Surrogate-model predictions

ML-predicted HSE06 gives Re on the Si site beside Nb on the Si site in β-Si3N4 (P63/m) (remark: shallow levels aren't counted) an energy of the -1/-2 transition above the valence band top of 4.64 eV.
surrogate HSE06 gives P on Hf's site next to Zr on Hf's site in polar orthorhombic HfO2 (remark: shallow levels aren't counted) a E(-1/-3) − E_VBM of 5.08 eV.